Values estimated by a neural network for possibly hypothetical materials:

- chromium sulfide bromide (001) [Pmmn]/scandium oxide (100) [Ia-3] interface: ML-r2SCAN+rVV10 with HSE06 band edges valence-band offset (CrSBr minus Sc2O3) 0.20 eV